ML estimates for real and hypothetical materials (not calculations):

Compound, Symmetry, Functional, B0 [GPa]
monoclinic PbCu2SiSe3Te, #12, ML-r2SCAN+rVV10, 45.4
rhombohedral LuAgO2, #166, ML-r2SCAN, 126
cubic Sr3Ga, #221, ML-r2SCAN+rVV10, 19.4
triclinic Ba3YSc3SnBi, #1, ML-r2SCAN, 28.0
tetragonal Ti4GaGe2, #140, ML-r2SCAN, 127
tetragonal Ta5Ni2, #139, ML-r2SCAN, 215
cubic MgRuNiIn, #216, ML-r2SCAN, 142
orthorhombic BaCeS3, #62, ML-r2SCAN, 55